ML estimates for possibly hypothetical materials (not first-principles results):

(010)-oriented triclinic C9H7BrO2 surface [P1], from the bulk band edges | ML-DFT-r2SCAN | E_vac − E_VBM: 5.61 eV
monoclinic Mn2Zn2TeWO12 [Pm] | ML-DFT-r2SCAN | bulk elastic modulus: 130 GPa
cubic SrAcIn2 [Fm-3m], V_In[0] center, In-rich regime | ML-DFT-r2SCAN | E_form: 1.15 eV
tetragonal Sc5HfPd4 [P4/mmm] | ML-DFT-r2SCAN | bulk elastic modulus: 107 GPa